Rough figures, taken from calculations and perturbed at random

approximate HSE06 gives interstitial O next to interstitial O in bixbyite In2O3 a +1/0 level, VBM-referenced of 0.74 eV.
approximate r2SCAN gives vacancy-mediated oxygen diffusion in SiC [F-43m] (3C, on Si's site, paired with a vacancy of Si, charge 0, unpaired electrons: 2) (remark: The search reached its limit of time before it had tried every likely hop, so a lower path is likelier than usual; In r2SCAN the search met a form with two or more host atoms on other elements' sites, 4.7 eV under the path's top; The r2SCAN search in 128 sites also met a path whose top is at only about 6.1 eV; If the spin changes on the way, to 0 unpaired electrons, the barrier in r2SCAN could be as low as 4.90 eV, or lower if opposite spins part; If the spin changes on the way, to 0 unpaired electrons, the barrier in HSE06 could be as low as 5.23 eV, or lower if opposite spins part; In r2SCAN, in the smaller cell, this record's own spin lies at only 5.03 eV at the highest saddle of the path with 0 unpaired electrons) a long-range migration barrier (in all three dimensions) of 6.91 eV.
approximate HSE06 gives the 1NN complex of a single C atom replacing N with the B monovacancy in bulk hexagonal BN (remark: C_N–v_B(+2) can rearrange into a lower defect; C_N–v_B can rearrange into a lower defect; v_B can rearrange into a lower defect) a binding energy of the complex formed via C_N(+1) + v_B(0) + h⁺ → C_N–v_B(+2) of 7.52 eV.
approximate HSE06 gives the Mg_C-H_i complex in diamond (remark: at or just beyond a band edge in HSE06) a transition level above valence band (+2/+1) of -0.16 eV.
approximate r2SCAN gives Zn_i, q = +2 in Y2O3 [Ia-3] (bixbyite) a hopping barrier for long-range diffusion (in all three dimensions) of 1.04 eV.
approximate HSE06 gives Mg occupying one Si site next to a vacancy on the O sublattice in α-quartz SiO2 a ε(+1/0) above the valence band maximum of 1.44 eV.
approximate HSE06 predicts that the Ge_Ga-N_O pair in monoclinic Ga2O3 has a pair binding energy at total charge +1 of -0.15 eV.
approximate HSE06 gives Mg at an Al site beside substitutional Mg on the Al sublattice in θ-Al2O3 a binding energy (positive if they attract) (between neutral defects) of -0.11 eV.
approximate HSE06 gives the Ca_Hf-La_Hf complex in monoclinic HfO2 [P21/c] (remark: the host may rearrange around Ca_Hf–La_Hf(-1); the host may rearrange around Ca_Hf(0)) a binding energy (positive if they attract) (Ca_Hf(0) + La_Hf(-1) → Ca_Hf–La_Hf(-1)) of 0.71 eV.
approximate HSE06 gives interstitial H next to interstitial O in β-Si3N4 a fixed-charge binding energy for H_i(+1) + O_i(0) → H_i–O_i(+1) of 0.32 eV.
approximate HSE06 gives a complex of substitutional Ca on the Ga sublattice and a V_Ga vacancy in wurtzite GaN (remark: Ca_Ga–v_Ga(+2) can rearrange into a lower defect; the host may rearrange around Ca_Ga–v_Ga(+2); Ca_Ga–v_Ga can rearrange into a lower defect) a binding energy (attraction positive) for Ca_Ga(+1) + v_Ga(+1) → Ca_Ga–v_Ga(+2) of 2.57 eV.
approximate HSE06 gives C occupying one O site as a nearest neighbour of C occupying one O site in monoclinic ZrO2 [P21/c] (remark: C_O–C_O(+6) may not be converged; a level of C_O–C_O may be missing) a binding energy for C_O(+3) + C_O(+3) → C_O–C_O(+6) of 2.69 eV.